Estimates for ideal, clean interfaces

ML-estimated r2SCAN+rVV10 gives the hexagonal WN(0001)/tetragonal TaRu(110) interface a work per unit area to separate the interface into two free surfaces of 6.07 J/m². ML-estimated r2SCAN+rVV10 gives the hexagonal close-packed Lu(10-11)/orthorhombic BaPd(010) interface a work per unit area to separate the interface into two free surfaces of 1.67 J/m². ML-estimated r2SCAN+rVV10 predicts that the hexagonal Ti2InN(10-10)/H-phase Ti2AlN(10-10) interface has a work per unit area to separate the interface into two free surfaces of 4.04 J/m². ML-estimated r2SCAN+rVV10 gives the orthorhombic GeS(001)/orthorhombic YAlO3(100) interface a work per unit area to separate the interface into two free surfaces of 0.6 J/m². ML-estimated r2SCAN+rVV10 gives the tetragonal Ca4As2O(001)/rhombohedral CuRhO2(10-14) interface a work per unit area to separate the interface into two free surfaces of 1.99 J/m². ML-estimated r2SCAN+rVV10 gives K(110) on VB(101) (CrB structure) (remark: this method has passed no lab check, and failed one on pairs that react) a reversible work per unit area to separate the interface into two free surfaces of 1.17 J/m². ML-estimated r2SCAN+rVV10 gives the tetragonal SrNb4O6(001)/Pu2C3-type Y2C3(100) interface a work per unit area to separate the interface into two free surfaces of 1.77 J/m². ML-estimated r2SCAN+rVV10 gives a film of Ag(001) on Ni2Si(210) (remark: this method has passed no lab check, and failed one on pairs that react) a reversible work per unit area to separate the interface into two free surfaces of 2.39 J/m². ML-estimated r2SCAN+rVV10 gives the rhombohedral NaYS2(10-14)/cubic InP(110) interface a work per unit area to separate the interface into two free surfaces of 0.65 J/m². ML-estimated r2SCAN+rVV10 predicts that a film of Pt(111) on RuSi(110) (remark: this method has passed no lab check, and failed one on pairs that react) has a reversible work per unit area to separate the interface into two free surfaces of 4 J/m². ML-estimated r2SCAN+rVV10 predicts that Pnma Ir2Si(010) on F-43m GaN(110) (remark: this method failed a lab check: work of separation) has a work per unit area to separate the interface into two free surfaces of 2.9 J/m². ML-estimated r2SCAN+rVV10 predicts that the body-centered cubic Mo(111)/monoclinic As2S3(010) interface (remark: this method failed a lab check: work of separation) has a work per unit area to separate the interface into two free surfaces of 2.74 J/m².